Surrogate-model predictions

[ML-predicted r²SCAN+rVV10] hexagonal YSi2(10-10)/Hf3Ge2(111) stack: interfacial work of separation = 2.9 J/m2